ML-LDA gives ZnSnSbAs (Cc) a predicted band gap E_g of 0.00 eV.
ML-r2SCAN+rVV10 with HSE06 band edges predicts that Ag on Se's site in CsAgCu2Se2 (C2/m) (remark: further charges may be stable) has a (+/0) CTL above the VBM of 0.87 eV.
ML-r2SCAN predicts that the Pt7P3 (11-22) surface (P63mc) has a surface energy of 1.17 J/m^2.
ML-r2SCAN+rVV10 predicts that C17H16N4S (P21) has a modulus of rigidity of 4.66 GPa.
ML-HSE06 gives CdAlBO4 (I-4) a predicted band gap E_g of 4.85 eV.
ML-r2SCAN+U predicts that Mn2CoSnGe2O9 (C2/c) has a bulk modulus K of 141 GPa.
ML-r2SCAN predicts that the Y11LiNb3TcO28 (12-2) surface (P1) has a surface energy of 0.95 J/m^2.
ML-r2SCAN predicts that Mg2PbZrO6 (R3) has a high-frequency dielectric constant ε_∞ (r2SCAN) of 4.51.